A fitted model's guesses for materials that may not exist (not simulated directly)

We ran ML-r2SCAN meta-GGA on Ru2Si in contact with InP(110) and found that its specific interfacial energy is 0.79 J/m2.
We ran ML-r2SCAN meta-GGA on a (121) slab of ZrAl9Cr12Fe2Pd8 (space group P2/c, monoclinic) and found that its E_ads(H) from r2SCAN is -0.84 eV.
When Co on InAlAs2(110) is calculated with ML-r2SCAN meta-GGA, the specific interfacial energy is 1.76 J/m2.
We ran ML-r2SCAN with HSE06 band edges on TaS2 on GaAs(001) (remark: this method failed a lab check) and found that its n-SBH is 0.77 eV.
When CsRb2Na3Pd3Se6 (space group P222_1, orthorhombic) is calculated with ML-DD-r2SCANH with spin-orbit coupling, the predicted energy band gap is 2.04 eV.
We ran ML-r2SCANh on Mg3Te2S (space group Cc, monoclinic) and found that its E_f is -1.27 eV per atom.
We ran ML-PBEsol with spin–orbit coupling on GeRh3 (space group Pm-3m, cubic) and found that its resistivity ρ at 300 K is 22.4 micro-ohm cm.
When Al7As3S6 (space group F222, orthorhombic) is calculated with ML-HSE06 hybrid DFT, the E_f is -0.93 eV per atom.
When a (001) slab of PrPd4Te4 (space group P4_2/nmc, tetragonal) is calculated with an ML model of the study of adsorption in HSE06+D4 (starting from r2SCAN's structures), the energy of adsorption of hydrogen from D4-corrected HSE06 is 0.21 eV.
We ran ML-r2SCAN meta-GGA on TaNi2Ga in contact with Si(111), with segregated Te and found that its specific interfacial energy is 0.55 J/m2.
When CuAu14Mg (space group Amm2) is calculated with ML-r2SCAN meta-GGA, the plasma energy ħω_p is 6.99 eV.
When amorphous Y49Zr27Al14Hf10 oxide is calculated with ML-r2SCAN+rVV10 (remark: a learned potential made the glass), the Young's modulus E is 128 GPa.
When LiAgAl2S4 (space group Pc, monoclinic) is calculated with ML-r2SCAN+rVV10, the E_f is -1.18 eV per atom.
When Cs2LiTaGe6Se19 (space group C2, monoclinic) is calculated with ML-r2SCAN+rVV10, the electron effective mass is 1.62 m_0.
We ran ML-r2SCAN+rVV10 with HSE06 band edges on Fm-3m Al(111) on F-43m DyNiSb(110) (remark: this method failed a lab check; 4f levels left out) and found that its n-SBH is 0.11 eV.
When C14H12N4O4 (space group P-1, triclinic) is calculated with ML-r2SCAN meta-GGA, the low-frequency dielectric constant is 4.28.